MgZrV2O6 (space group R3m), at 300 K by ML-r2SCAN+U => 50% thermal conductivity accumulation frequency 74 1/cm
Ba2Sr(BO3)2 (space group R-3m), at 300 K by ML-r²SCAN => 50% thermal conductivity accumulation frequency 55 1/cm
BaAgNdTe3 (space group P21/m), at 300 K by ML-r2SCAN+rVV10 => 50% thermal conductivity accumulation frequency 28 1/cm
SrCu2PdO4 (space group Ama2), at 300 K by ML-r2SCAN+U => 50% thermal conductivity accumulation frequency 58 1/cm
SrBaAuP (space group F-43m), at 300 K by ML-r2SCAN+rVV10 => 50% thermal conductivity accumulation frequency 48 1/cm
CaYAgSe2S (space group Cmcm), at 300 K by ML-r2SCAN+rVV10 => 50% thermal conductivity accumulation frequency 44 1/cm
BiCoTeO6 (space group P-31c), at 300 K by ML-r2SCAN+U => 50% thermal conductivity accumulation frequency 70 1/cm
FeCuOS (space group Pca21), at 300 K by ML-r²SCAN => 50% thermal conductivity accumulation frequency 38 1/cm
Ca2Sn3O8 (space group C2/m), at 300 K by ML-r²SCAN => 50% thermal conductivity accumulation frequency 61 1/cm
Ba2RuO4 (space group Pnma), at 300 K by ML-r²SCAN => 50% thermal conductivity accumulation frequency 41 1/cm
Ag2O(SeO3)2 (space group Pba2), at 300 K by ML-r2SCAN+rVV10 => 50% thermal conductivity accumulation frequency 35 1/cm
BaYAgTe2S (space group Cmcm), at 300 K by ML-r2SCAN+rVV10 => 50% thermal conductivity accumulation frequency 36 1/cm
NaGa2CuTe6W3Se4 (space group C2), at 300 K by ML-r2SCAN+rVV10 => 50% thermal conductivity accumulation frequency 31 1/cm
SrH2P2O7 (space group C2/c), at 300 K by ML-r²SCAN => 50% thermal conductivity accumulation frequency 52 1/cm
YPaS4 (space group C2/m), at 300 K by ML-r2SCAN+rVV10 => 50% thermal conductivity accumulation frequency 42 1/cm
Nd2CaO4 (space group C2/m), at 300 K by ML-r²SCAN => 50% thermal conductivity accumulation frequency 56 1/cm
RbBa2VO5 (space group I4/mcm), at 300 K by ML-r²SCAN => 50% thermal conductivity accumulation frequency 50 1/cm
K2TlGe6BAs4Se9 (space group P-1), at 300 K by ML-r2SCAN+rVV10 => 50% thermal conductivity accumulation frequency 35 1/cm
ordered Ti0.5Hf0.5O2 (space group I41md), at 300 K by ML-r²SCAN => 50% thermal conductivity accumulation frequency 82 1/cm
Sr2InO3Cl (space group P4/nmm), at 300 K by ML-r²SCAN => 50% thermal conductivity accumulation frequency 62 1/cm
Ag3F11 (space group Cm), at 300 K by ML-r²SCAN => 50% thermal conductivity accumulation frequency 35 1/cm
Sr2MgFe(SO3)4 (space group Cmc21), at 300 K by ML-r2SCAN+U => 50% thermal conductivity accumulation frequency 45 1/cm
NaBe2As2P (space group P4/nmm), at 300 K by ML-r²SCAN => 50% thermal conductivity accumulation frequency 85 1/cm
In3Ge3W2O10 (space group P-3m1), at 300 K by ML-r²SCAN => 50% thermal conductivity accumulation frequency 49 1/cm
LiZnNdF6 (space group P-31c), at 300 K by ML-r²SCAN => 50% thermal conductivity accumulation frequency 47 1/cm
Fe6SeO12 (space group R-3), at 300 K by ML-r²SCAN => 50% thermal conductivity accumulation frequency 75 1/cm
Y2ZnGeTe4 (space group I-42m), at 300 K by ML-r2SCAN+rVV10 => 50% thermal conductivity accumulation frequency 41 1/cm
Ca2PbAlF9 (space group P-1), at 300 K by ML-r2SCAN+rVV10 => 50% thermal conductivity accumulation frequency 49 1/cm
NbON (space group C2/m), at 300 K by ML-r²SCAN => 50% thermal conductivity accumulation frequency 80 1/cm
Sc2Se2Te (space group Immm), at 300 K by ML-r2SCAN+rVV10 => 50% thermal conductivity accumulation frequency 58 1/cm
Ba2Mg2As3 (space group Amm2), at 300 K by ML-r²SCAN => 50% thermal conductivity accumulation frequency 41 1/cm
Mg4Te3S (space group R3m), at 300 K by ML-r2SCAN+rVV10 => 50% thermal conductivity accumulation frequency 39 1/cm